Q: What does ML-HSE06 hybrid DFT give for IrLa6MnO14 [Cmcm]?
A: The estimated electronic band gap is 1.47 eV.

Task: estimate the ML-r2SCAN meta-GGA result for glassy Ca0.5Si0.31La0.19O1.405 (remark: a learned potential made the glass).
Answer: static relative permittivity εr 13.1

Q: What does ML-r2SCAN meta-GGA give for a film of Zr2Cu on β-Ga2O3(100)?
A: The interfacial energy is -3.87 J/m².

Q: What does ML-r²SCAN+rVV10 with HSE06 band edges give for Fm-3m Rb2O(110) on top of Fm-3m ZrO2(110)?
A: The Ev(Rb2O) - Ev(ZrO2) is 0.80 eV.

Task: estimate the ML-r2SCAN meta-GGA result for B2BaO6Pt [R-3].
Answer: valence-band hole effective mass 2.75 m₀

Q: What does ML-HSE06 + SOC give for the junction between AlGaSb (Al fraction 0.375) and InAlSb (In fraction 0.1875), coherently strained to (110)-oriented Al0.375Ga0.625Sb (remark: this method failed a lab check)?
A: The Ec(In0.1875Al0.8125Sb) - Ec(Al0.375Ga0.625Sb) is 0.14 eV.

Q: What does ML-r2SCAN meta-GGA give for O6TeZr2 [P21]?
A: The ion-clamped dielectric constant (r²SCAN) is 4.73.

Q: What does ML-r²SCAN+rVV10 give for monolayer PtTe2 on Au(111)?
A: The Wad (unrelaxed) is 0.94 J/m².

Q: What does ML-r²SCAN with HSE06 band edges give for ZrMo2 on Ge(001) (remark: this method failed a lab check)?
A: The barrier height ΦBn is 0.43 eV.

Q: What does ML-r²SCAN+rVV10 with HSE06 band edges give for single-layer BiOBr/Zr(0001) (remark: this method failed a lab check)?
A: The barrier height ΦBn is -0.57 eV.

Q: What does ML-r²SCAN on a learned potential's paths give for Sr migration by the vacancy mechanism in SrSi2O5 [P-1] (charge: 2, path: the easiest)?
A: The migration energy barrier is 3.06 eV.

Q: What does ML-r2SCAN meta-GGA give for a (0001) slab of C2HfV2 [R-3m]?
A: The work function φ is 4.68 eV.

Q: What does ML-r²SCAN+rVV10 give for amorphous Zr35B26La25Zn14 oxide (remark: a learned potential made the glass)?
A: The Young's modulus (Y) is 95 GPa.

Task: estimate the ML-r²SCAN with HSE06 band edges result for O on F's site in BaSr2(CO3)2F2 [Cmcm] (remark: further charges may be stable).
Answer: (0/1-) charge transition level above the VBM 2.37 eV

Task: estimate the ML-r2SCAN meta-GGA result for a (010) slab of O9Te2V2 [Fdd2].
Answer: γ_surf 0.40 J/m²

Task: estimate the ML-r2SCAN meta-GGA result for the Li–B antisite pair in BBeLiO3 [P-1] (charge: 0).
Answer: energy required to interchange two atoms on nearby lattice sites 2.55 eV

Task: estimate the ML-r²SCAN+rVV10 result for R3m MoS2(0001) on top of P63/mmc Sm(0001) (remark: this method failed a lab check).
Answer: ideal work of separation 1.80 J/m²

Q: What does ML-r²SCAN+rVV10 give for OSeZn2 [P3m1] (at a temperature of 300 K)?
A: The monoisotopic lattice thermal conductivity is 12.5 W m-1 K-1.

Task: estimate the ML-r²SCAN with hybrid band edges result for amorphous Ta2Ti2O9 on monolayer MoS2 (remark: a learned potential made the glass; this method failed a lab check).
Answer: conduction band offset (Ta2Ti2O9 relative to MoS2) 0.78 eV

Q: What does ML-r²SCAN+rVV10 with HSE06 band edges give for a Cu(001)/LiF(110) (rock salt structure) stack?
A: The barrier height ΦBn is 5.94 eV.

Q: What does ML-r²SCAN with hybrid band edges give for the InGaAs2/Ta0.9Ge0.1O2.45 interface (remark: a learned potential made the glass; this method failed a lab check)?
A: The conduction band offset (Ta0.9Ge0.1O2.45 relative to InGaAs2) is 2.04 eV.

Q: What does ML-r2SCAN meta-GGA give for a (011) slab of CrRu6Sc5 [Immm]?
A: The work function φ is 3.58 eV.

Task: estimate the ML-r²SCAN+rVV10 with HSE06 band edges result for Cmc21 Cs2Se3(010) on Fd-3m Ge(110).
Answer: Ev(Cs2Se3) - Ev(Ge) -1.29 eV

Q: What does ML-HSE06 hybrid DFT give for Li3Ca10HfMn2N11 [C2/c]?
A: The estimated electronic band gap is 1.58 eV.